Surrogate-model predictions

ML-predicted HSE run on O1 Zn1, defect pair of carbon incorporated on the oxygen sublattice and sulfur incorporated on the oxygen sublattice finished: complex binding energy (C_O^1+ + S_O^0 → (C_O–S_O)^1+, positive = bound) = 0.86 eV
surrogate HSE run on Mg1 O1, defect pair of calcium incorporated on the magnesium sublattice and lithium incorporated on the magnesium sublattice finished: complex binding energy (Fermi level at the conduction band minimum, positive = bound) = 0.08 eV
estimated r²SCAN run on rutile SnO2 [P4_2/mnm, No. 136], sulfur diffusing interstitially, q=-2 finished: migration barrier = 0.6 eV
ML-predicted HSE run on Si, defect pair of a substitutional palladium dopant and a substitutional antimony dopant finished: complex binding energy (Fermi level at the conduction band minimum, positive = bound) = 0.69 eV
ML-HSE run on zinc-blende GaP [F-43m], Mg on Ga's site next to interstitial C finished: complex binding energy (Fermi level at the valence band maximum, positive = bound) = 1.28 eV
surrogate HSE run on h-BN [P63/mmc], Ge on B's site next to W on B's site finished: complex binding energy (neutral pair from neutral constituents, positive = bound) = 2.06 eV
ML-HSE run on hexagonal La2O3 [P-3m1], Ge on La's site next to In on La's site (remark: shallow levels aren't counted) finished: double donor level (2+/1+) above Ev = 0.36 eV
estimated r²SCAN run on Si2N2O [Cmc21], P migration by the interstitial mechanism, orthorhombic, charge +3 finished: migration barrier = 1.47 eV